Estimates, from a fitted model

Table. ML-estimated highest phonon frequency [cm⁻¹].
PrMoB4 (space group P6/mmm) = 865
S2O5 = 1385
GaAs0.47P0.53 = 366
Ca3PBr3 (space group Pm-3m) = 246
Mn<sub>2.44</sub>Fe<sub>0.56</sub>P = 427
AlGeTe = 402
CaF<sub>1.95</sub>Br<sub>0.05</sub> = 356
CoOH = 1845
MgBaO<sub>2</sub> = 598
Ti0.11Fe2.89O4 (space group Fd-3m) = 650
RbC = 1822
Zn<sub>0.9</sub>Fe<sub>0.1</sub>Se = 240
Al<sub>3.96</sub>Ru<sub>0.04</sub>C<sub>3</sub> = 860
Bi<sub>2</sub>SO<sub>6</sub> = 1151
NaBi(GeO<sub>3</sub>)<sub>2</sub> = 873
rubidium tetrathiophosphate (Rb<sub>3</sub>PS<sub>4</sub>) = 589
Cr<sub>4</sub>Bi<sub>2</sub>S<sub>15</sub> (space group P-1) = 462
Sr2Ni0.32Fe0.68WO6 (space group C2/m) = 844
Mn<sub>0.6</sub>Fe<sub>2</sub>Co<sub>0.4</sub>O<sub>4</sub> = 652
ZrSnTe<sub>4</sub> = 218
Ca6Ru2P6O19 = 1109
GaV3O9 = 1024
Cs<sub>2</sub>As<sub>3</sub> = 276
BaAlGe<sub>0.94</sub>Si<sub>0.06</sub>H = 1228
Li<sub>9</sub>N<sub>0.72</sub>S<sub>3.28</sub> = 547
RbCr<sub>2</sub>FeO<sub>8</sub> = 951
Sr<sub>2</sub>FeSeO<sub>6</sub> = 765
TiCoBi = 246
LaAsS<sub>4</sub> = 442
YbRhO3 = 620
SbTe = 159
CoTe2Cl = 273